These calculated values have been blurred a little, so none is exact

| Compound | Space group | Case | Method | Remark | Result |
|---|---|---|---|---|---|
| β-Ga2O3 | C2/m | Li on Ga's site next to Li on Ga's site | approximate HSE06 hybrid DFT | the host may rearrange around Li_Ga–Li_Ga(+2) | binding energy of the complex for (Li_Ga-Li_Ga)²⁺ formed from Li_Ga⁺ + Li_Ga⁺ (energy cost of separating the pair) 1.59 eV |
| zinc-blende SiGe | - | V_Si–V_Si complex, alloy in an ordered configuration | approximate HSE06 hybrid DFT | v_Si–v_Si(-2) can rearrange into a lower defect; v_Si–v_Si can rearrange into a lower defect | binding energy of the complex for (V_Si-V_Si)²⁻ formed from V_Si⁻ + V_Si⁻ (energy cost of separating the pair) 0.35 eV |
| monoclinic ZrO2 | - | Ti_Zr–F_O complex | approximate HSE06 hybrid DFT | - | binding energy of the complex for (F_O-Ti_Zr)⁻ formed from F_O⁰ + Ti_Zr⁻ (energy cost of separating the pair) 0.28 eV |
| rhombohedral LaAlO3 | R-3c | Ca on La's site next to Sr on La's site | approximate HSE06 hybrid DFT | - | binding energy of the complex for (Ca_La-Sr_La)⁺ formed from Ca_La⁺ + Sr_La⁰ (energy cost of separating the pair) 0.28 eV |
| Ge | - | P_Ge–In_Ge complex | approximate HSE06 hybrid DFT | - | binding energy of the complex for (In_Ge-P_Ge)⁰ formed from In_Ge⁻ + P_Ge⁺ (energy cost of separating the pair) 0.75 eV |
| beta-Si3N4 | P63/m | B on Si's site next to B on Si's site | approximate HSE06 hybrid DFT | the host may rearrange around B_Si–B_Si(0) | binding energy of the complex for neutral defects (energy cost of separating the pair) 0.99 eV |
| C | Fd-3m | Ge_C–Be_C complex | approximate HSE06 hybrid DFT | - | binding energy of the complex for (Be_C-Ge_C)⁻ formed from Be_C⁻ + Ge_C⁰ (energy cost of separating the pair) 0.84 eV |
| cubic BAs | F-43m | V_As–C_As complex | approximate HSE06 hybrid DFT | C_As–v_As(0) can rearrange into a lower defect; v_As(0) can rearrange into a lower defect | binding energy of the complex for Fermi energy at mid-gap (energy cost of separating the pair) 0.85 eV |
| BN | F-43m | C on N's site next to C on N's site | approximate HSE06 hybrid DFT | - | binding energy of the complex for Fermi energy at mid-gap (energy cost of separating the pair) -0.71 eV |
| cubic In2O3 | - | Zn_In–Ga_In complex | approximate HSE06 hybrid DFT | - | binding energy of the complex for neutral defects (energy cost of separating the pair) 0.77 eV |
| 4H-SiC | - | H_i–B_C complex | approximate HSE06 hybrid DFT | - | binding energy of the complex for (B_C-H_i)²⁻ formed from B_C⁻ + H_i⁻ (energy cost of separating the pair) -0.65 eV |
| α-CaF2 | - | H_i–V_Ca complex | approximate HSE06 hybrid DFT | the host may rearrange around v_Ca–H_i(+1); the host may rearrange around v_Ca(0) | binding energy of the complex for (V_Ca-H_i)⁺ formed from V_Ca⁰ + H_i⁺ (energy cost of separating the pair) 1.07 eV |
| α-quartz SiO2 | P3221 | As on Si's site next to Zr on Si's site | approximate HSE06 hybrid DFT | - | binding energy of the complex for neutral defects (energy cost of separating the pair) 0.44 eV |
| GaN | - | O_N–In_Ga complex | approximate HSE06 hybrid DFT | - | binding energy of the complex for neutral defects (energy cost of separating the pair) 0.36 eV |
| tetragonal SrTiO3 | I4/mcm | V_Sr–La_Sr complex | approximate HSE06 hybrid DFT | sensitive to the host's soft mode; the perfect host can distort, which the reference lacks; the host may rearrange around v_Sr(0) | binding energy of the complex for neutral defects (energy cost of separating the pair) 2.12 eV |
| wurtzite AlN | P63mc | Be on Al's site next to Be on Al's site | approximate HSE06 hybrid DFT | the host may rearrange around Be_Al–Be_Al(+1) | binding energy of the complex for Fermi energy at the valence band edge (energy cost of separating the pair) 0.95 eV |
| ZnO | - | N_O–Ag_Zn complex | approximate HSE06 hybrid DFT | - | binding energy of the complex for (Ag_Zn-N_O)²⁺ formed from Ag_Zn⁰ + N_O²⁺ (energy cost of separating the pair) 1.96 eV |
| Si | - | V_Si–Se_Si complex | approximate HSE06 hybrid DFT | - | binding energy of the complex for (Se_Si-V_Si)⁻ formed from Se_Si⁰ + V_Si⁻ (energy cost of separating the pair) 2.56 eV |
| cubic Sc2O3 | Ia-3 | N_O–Mg_Sc complex | approximate HSE06 hybrid DFT | - | binding energy of the complex for (Mg_Sc-N_O)²⁻ formed from Mg_Sc⁻ + N_O⁻ (energy cost of separating the pair) -0.85 eV |
| GaAs | - | Si_Ga–Mg_Ga complex | approximate HSE06 hybrid DFT | - | binding energy of the complex for Fermi energy at mid-gap (energy cost of separating the pair) 0.43 eV |
| rutile SnO2 | P42/mnm | Sb on Sn's site next to Sb on Sn's site | approximate HSE06 hybrid DFT | - | binding energy of the complex for Fermi energy at the valence band edge (energy cost of separating the pair) -0.23 eV |
| monoclinic HfO2 | P21/c | In_Hf–In_Hf complex | approximate HSE06 hybrid DFT | - | binding energy of the complex for neutral defects (energy cost of separating the pair) 1.12 eV |
| θ-Al2O3 | C2/m | vacancy of O next to interstitial H | approximate HSE06 hybrid DFT | the atom fills the vacancy | binding energy of the complex for (V_O-H_i)⁺ formed from V_O⁰ + H_i⁺ (energy cost of separating the pair) 2.03 eV |
| GaP | - | V_Ga–Cd_Ga complex | approximate HSE06 hybrid DFT | Cd_Ga–v_Ga(0) can rearrange into a lower defect; the host may rearrange around Cd_Ga–v_Ga(0); Cd_Ga–v_Ga can rearrange into a lower defect; v_Ga can rearrange into a lower defect | binding energy of the complex for neutral defects (energy cost of separating the pair) 2.36 eV |
| InGaZnO4 | P2/m | V_O–Al_Ga complex, alloy in an ordered configuration | approximate HSE06 hybrid DFT | - | binding energy of the complex for (Al_Ga-V_O)²⁺ formed from Al_Ga⁰ + V_O²⁺ (energy cost of separating the pair) -0.21 eV |
| 2H-MoS2 | - | V_Mo–W_Mo complex | approximate HSE06 hybrid DFT | - | binding energy of the complex for (W_Mo-V_Mo)²⁻ formed from W_Mo⁰ + V_Mo²⁻ (energy cost of separating the pair) -0.38 eV |
| 2H-WSe2 | - | H_i–V_W complex | approximate HSE06 hybrid DFT | - | binding energy of the complex for (V_W-H_i)⁰ formed from V_W⁻ + H_i⁺ (energy cost of separating the pair) 0.78 eV |
| alpha-quartz GeO2 | P3121 | Al on Ge's site next to Al on Ge's site | approximate HSE06 hybrid DFT | - | binding energy of the complex for (Al_Ge-Al_Ge)²⁻ formed from Al_Ge⁻ + Al_Ge⁻ (energy cost of separating the pair) -1.32 eV |
| InP | - | V_In–N_P complex | approximate HSE06 hybrid DFT | N_P–v_In(+1) can rearrange into a lower defect; the host may rearrange around N_P–v_In(+1); N_P–v_In can rearrange into a lower defect; v_In(0) can rearrange into a lower defect; the host may rearrange around v_In(0); v_In can rearrange into a lower defect | binding energy of the complex for (N_P-V_In)⁺ formed from N_P⁰ + V_In⁰ + h⁺ (energy cost of separating the pair) 1 eV |